Estimated by a model fitted to DFT

crystal; functional; interfacial work of separation [J m⁻²]
tetragonal MoO2(100) on a cubic LaPd3(100) substrate; ML-r2SCAN+rVV10; 1.97
Pm-3m YB6(110) on P-3m1 ZrTe2(0001); ML-r2SCAN+rVV10; 0.77
NaTl-type LiGa(110) on a hexagonal Ti(0001) substrate; ML-r2SCAN+rVV10; 2.79
orthorhombic HfTe5(010) on a cubic MgPd(111) substrate; ML-r2SCAN+rVV10; 1.14
tetragonal TaO2(101) on a TaN(10-10) [P-62m] substrate; ML-r2SCAN+rVV10; 3.96
trigonal Ac2O3(01-11) on an α-GaGeTe(0001) substrate; ML-r2SCAN+rVV10; 0.61
bcc Mo(100) on a L10 MnPt(001) substrate; ML-r2SCAN+rVV10; 4.34
1T'-MoTe2(001) on a cubic TaC(100) substrate; ML-r2SCAN+rVV10; 0.96